Properties predicted by machine learning for possibly hypothetical materials:

Formula; Symmetry; Method; Unscreened plasma frequency [eV]
Sc₂Pd₂Ge₃ (scandium palladium germanide); Cmcm; ML-r²SCAN; 2.52
Ti-Pt-Cu compound TiPt₂Cu; I4/mmm; ML-r²SCAN+rVV10; 4.93
Ti₂FePdCu₂Al₂; P-4m2; ML-r²SCAN; 3.19
Sc-Mo-Ga compound Sc₂Mo₄Ga₅; Ibam; ML-r²SCAN; 2.32